Surrogate-model predictions

crystal & symmetry & system & functional & remark & result \\
\hline
monoclinic HfO2 & - & nearest-neighbor pair of a missing Hf atom and a Hf vacancy & surrogate HSE06 & shallow levels aren't counted & ε(-2/-3) referenced to the valence band edge 2.19 eV \\
Hf0.5Zr0.5O2 in hafnia's polar orthorhombic form, with Hf and Zr in alternate (001) planes & - & nearest-neighbor pair of interstitial Co and Sr in place of one Hf atom & ML-HSE06 & shallow levels aren't counted & transition level for +1/0 relative to the VBM 1.93 eV \\
bixbyite Sc2O3 & - & Si-on-O substitution next to a single P atom replacing Sc & surrogate HSE06 & shallow levels aren't counted & thermodynamic +6/+4 level above the valence band 2.17 eV \\
tetragonal SrTiO3 & I4/mcm & nearest-neighbor pair of tungsten replacing a strontium atom and tantalum replacing a titanium atom & estimated HSE06 & shallow levels aren't counted & thermodynamic +1/0 level above the valence band 3.33 eV \\
C & Fd-3m & complex of the Sn_C substitutional defect and an extra F atom between lattice sites at nearest-neighbour separation & ML-estimated HSE06 & shallow levels aren't counted & ε(0/-1) above the valence band maximum 1 eV \\
4H-SiC & - & nearest-neighbour pair of the N_i defect and a single Be atom replacing Si & ML-estimated HSE06 & shallow levels aren't counted & 0/-1 ionization level above the VBM 1.41 eV \\
wurtzite BeO & - & first-neighbour pair formed by one Ti atom in place of a host Be atom and the Co interstitial & surrogate HSE06 & shallow levels aren't counted & -2/-3 level relative to the VBM 8.88 eV \\
BN & F-43m & single Be interstitial and the F_N substitutional defect side by side & ML-HSE06 & shallow levels aren't counted & 0/-1 level relative to the VBM 5.24 eV \\
C-type Y2O3 & - & complex of In at an Y site and a H_i interstitial & surrogate HSE06 & shallow levels aren't counted & transition level above valence band (-1/-2) 5.52 eV \\
fluorite CeO2 & - & C-on-Ce substitution paired with the Na_i defect at nearest-neighbour distance & ML-predicted HSE06 & shallow levels aren't counted & +4/+3 level relative to the VBM 0.36 eV \\
molybdenite (MoS2) & P63/mmc & Sn-on-Mo substitution immediately neighbouring one H atom in an interstitial position & ML-predicted HSE06 & shallow levels aren't counted & 0/-1 ionization level above the VBM 0.06 eV \\
bulk 2H-WSe2 & - & Mg substituting for W next to Ti substituting for W & surrogate HSE06 & shallow levels aren't counted & -2/-3 level, VBM-referenced 1.36 eV \\
monoclinic ZrO2 & - & Fe_i interstitial beside Te in place of one O atom & ML-HSE06 & shallow levels aren't counted & thermodynamic charge transition level (+1/0) from the valence band 3.68 eV \\
rhombohedral LaAlO3 & - & Al_O-Nb_Al pair & ML-predicted HSE06 & shallow levels aren't counted & position of the +1/0 level above the VBM 4 eV \\
α-Al2O3 & - & single Mn interstitial with a single C atom replacing Al as its nearest neighbour & ML-estimated HSE06 & shallow levels aren't counted & E(+1/0) − E_VBM 4.21 eV \\
hafnon, HfSiO4 & - & substitutional Be on the Hf sublattice next to Ta substituting for Hf & surrogate HSE06 & shallow levels aren't counted & +1/0 level, VBM-referenced 0.94 eV \\
fluorite CaF2 & - & Y substituting for Ca paired with an O atom at an interstitial site & ML-predicted HSE06 & shallow levels aren't counted & transition level above valence band (0/-1) 4.24 eV \\
bulk 2H-WS2 & - & first-neighbour pair formed by the Zn-on-W substitution and the La_W substitutional defect & surrogate HSE06 & shallow levels aren't counted & energy of the -1/-2 transition above the valence band top 0.78 eV \\
crystalline InGaZnO4, with Ga and Zn ordered in rows & - & complex of Li replacing a Zn atom and a Sc atom occupying an In site & ML-estimated HSE06 & shallow levels aren't counted & thermodynamic charge transition level (0/-1) from the valence band 0.61 eV \\
cubic GaSb & - & S on Sb's site next to interstitial Co & ML-estimated HSE06 & shallow levels aren't counted & transition level for +2/0 relative to the VBM 0.4 eV \\
SiGe, ordered as zinc blende (the real alloy is random) & - & single O atom replacing Si in the first coordination shell of an extra Co atom between lattice sites & surrogate HSE06 & shallow levels aren't counted & transition level above valence band (+1/0) 0.54 eV \\
wurtzite ZnO & - & Si occupying one Zn site in the first coordination shell of the Sb-on-Zn substitution & ML-predicted HSE06 & shallow levels aren't counted & thermodynamic +2/+1 level above the valence band 2.28 eV \\
wurtzite AlN & P63mc & interstitial Mn next to interstitial N & ML-predicted HSE06 & shallow levels aren't counted & +3/+2 level relative to the VBM 0.93 eV \\
rock-salt MgO & - & nearest-neighbor pair of interstitial K and Ba on the Mg site & estimated HSE06 & shallow levels aren't counted & +2/+1 ionization level above the VBM 0.3 eV \\
bixbyite In2O3 & Ia-3 & nearest-neighbour configuration of Be on the In sublattice and the O interstitial & ML-HSE06 & shallow levels aren't counted & transition level above valence band (+1/0) 1.37 eV \\
β-Si3N4 & - & nearest-neighbor pair of substitutional iodine on the nitrogen sublattice and germanium replacing a silicon atom & surrogate HSE06 & shallow levels aren't counted & transition level above valence band (0/-2) 4.87 eV \\
low quartz (SiO2) & - & complex of the F interstitial and As on the O sublattice at nearest-neighbour separation & ML-HSE06 & shallow levels aren't counted & position of the +1/0 level above the VBM 2.78 eV \\
zircon, ZrSiO4 & - & nearest-neighbor pair of W in place of one Zr atom and Na on the Si site & ML-estimated HSE06 & shallow levels aren't counted & +1/0 thermodynamic level (from VBM) 1.6 eV \\
wurtzite GaN & P63mc & Be_i defect and the Ga vacancy side by side & ML-HSE06 & shallow levels aren't counted & transition level above valence band (+1/0) 0.61 eV \\
hexagonal La2O3 & - & Y substituting for La beside a Na atom occupying a La site & ML-predicted HSE06 & shallow levels aren't counted & thermodynamic charge transition level (0/-2) from the valence band 1.21 eV \\
zinc-blende GaAs & - & Ta_Ga substitutional defect next to Ag at a site normally held by Ga & ML-predicted HSE06 & shallow levels aren't counted & thermodynamic 0/-1 level above the valence band 1.11 eV \\
hexagonal GeO2 & - & Mo substituting for Ge in the first coordination shell of the Ti_Ge substitutional defect & surrogate HSE06 & shallow levels aren't counted & transition level for +1/0 relative to the VBM 3.21 eV \\